Machine-learning estimates, not calculations

α-quartz SiO2 in P3221, Mg on Si's site next to interstitial N by estimated HSE06 (remark: shallow levels aren't counted) => acceptor ionization energy (0/1-) 3.01 eV
HfO₂ in Pca2₁, #29, native O interstitial complexed with a Cu-for-Hf substitution by ML-predicted HSE06 (remark: shallow levels aren't counted) => acceptor ionization energy (0/1-) 1.36 eV
w-AlN, Fe in an interstitial position complexed with a Zr-for-Al substitution by surrogate HSE06 (remark: shallow levels aren't counted) => (1+/0) defect level above the top of the valence band 4.32 eV
corundum (Al₂O₃), Cr in an interstitial position complexed with a Si-for-Al substitution by ML-predicted HSE06 (remark: shallow levels aren't counted) => (3+/2+) defect level above the top of the valence band 3.02 eV
baddeleyite (ZrO₂), H in an interstitial position complexed with Cu in an interstitial position by estimated HSE06 (remark: shallow levels aren't counted) => (2+/0) defect level above the top of the valence band 3.64 eV
β-Si₃N₄, Li in an interstitial position complexed with a C-for-N substitution by estimated HSE06 (remark: shallow levels aren't counted) => (2+/1+) defect level above the top of the valence band 0.38 eV
ZrSiO4 in I41/amd, Li on Si's site next to W on Zr's site by ML-predicted HSE06 (remark: shallow levels aren't counted) => acceptor ionization energy (0/1-) 1.65 eV
HfZrO₄ in Pc, #7, Cr in an interstitial position complexed with a Fe-for-Zr substitution, an ordered alloy by ML-HSE06 (remark: shallow levels aren't counted) => (1+/0) defect level above the top of the valence band 2.79 eV